A fitted model's guesses (not calculations)

Calculations on a-Si19.6Al12.6Mg4.8O63 with an ML model of a learned potential yield a density of 2.47 g/cm³. Calculations on NaWO(P2O7) in P212121 with ML-HSE yield a predicted band gap of 2.17 eV.